* Al2Pt5 [#66]: ML-DFT (r2SCAN) −Re(ε)/Im(ε) at a wavelength of 633 nm 0.1
* PtSnZnMgBa [#119]: ML-DFT (r2SCAN) −Re(ε)/Im(ε) at a wavelength of 633 nm 0.3